Estimates for ideal, clean interfaces

Crystal, Functional, Remark, Work per unit area to separate the interface into two free surfaces [J/m2]
cubic YRh2(111) covered by cubic CoSi(111), ML-estimated r2SCAN+rVV10, -, 3.91
cubic PbS(111) covered by orthorhombic Cu2SnTe3(101), ML-estimated r2SCAN+rVV10, this method failed a lab check: work of separation, 0.4